In place of calculations or measurements, all entries below give a machine-learned model's estimate of what the named method would yield. Some random noise has been added.

At the surrogate HSE06 level, the defect-pair binding energy for germanium with one Ta atom in place of a host Ge atom sitting right next to Mg at a site normally held by Ge (remark: all defects neutral) is 1.7 eV.
With the surrogate r2SCAN functional, the relaxed film-substrate work of separation for a layer of Cu(111) on a substrate of rock salt-type TiN(110) with 4.8e14 B atoms per square centimetre sandwiched between them (remark: not checked against measurements) works out to 2.7 J/m².
The entry for a single Ni atom replacing Ge and O occupying one Si site side by side in SiGe (F-43m) records the surrogate HSE06 defect-pair binding energy (all species neutral, positive for attraction) as 1.3 eV.
For Ge on a host lattice site in the interfacial region of Sr5Ge3 (relaxed from COD 8101451)/Si(110) (remark: an idealized interface), the surrogate r2SCAN segregation energy (negative when the best interface site is more stable than a site inside the semiconductor) is about -0.25 eV.
Surrogate r2SCAN interface segregation energy (referenced to the dopant inside the semiconductor, negative if the best interface site attracts it) for a single Be atom replacing Ge at the interface of LaSi on Ge(001) (remark: an idealized interface): about -0.7 eV.
The surrogate HSE06 number for the pair stabilization energy (energy saved by combining two neutral defects into a neutral complex) of ZnO (P63mc) containing S on the O sublattice and P occupying one O site as nearest neighbours is -0.37 eV.
Modelling an extra Ru atom between lattice sites next to a single Ni interstitial in SiC (P63mc) with surrogate HSE06, one finds that the binding energy (neutral pair relative to its separate neutral parts, positive if bound) is 1.4 eV.
For the Cd-on-Ge substitution in the first coordination shell of substitutional Mn on the Ge site in SiGe, ordered as zinc blende (the real alloy is random), the surrogate HSE06 defect binding energy (pair and separate parts all uncharged, positive means bound) is 0.6 eV.
This section concerns a single Ga atom replacing Ge at the buried interface of amorphous Lu0.8Nb0.2O1.7-covered Ge(001) (remark: an idealized interface; a learned potential made the glass), whose best-site segregation energy in surrogate r2SCAN is -0.1 eV.
The surrogate HSE06 value of the association energy (energy released on pairing, with all species neutral) for the nearest-neighbour configuration of the H-on-Si substitution and vanadium at an interstitial site in silicon is 3.0 eV.
Surrogate r2SCAN relaxed work of separation (cost per unit area of detaching the film, with the impurity on the more favourable face) for tungsten carbide-type TaN(10-10) covered first with 7.9e14 H atoms per square centimetre and then with Bi(0001) (remark: not checked against measurements): 0.2 J/m².
In surrogate HSE06, the overall binding energy associated with the Sb3NV cluster in germanium (remark: all defects neutral) is about 6.2 eV.
In the surrogate r2SCAN description of one Mn atom in an interstitial position placed at the HfGe-on-Si(110) interface (remark: an idealized interface), the segregation energy (minimum dopant energy over interface sites minus its energy within the semiconductor) is -3.4 eV.
In this work, the defect binding energy (pair and separate parts all uncharged, positive means bound) for Ti at a site normally held by La next to Ru on the La sublattice in rhombohedral LaAlO3 at the surrogate HSE06 level is 1.4 eV.
